Approximate values from a learned model (not first-principles results):

- potassium calcium bromide (K₂CaBr₄) (space group Pbam): ML-r²SCAN+rVV10 mean electron mass 0.40 m_e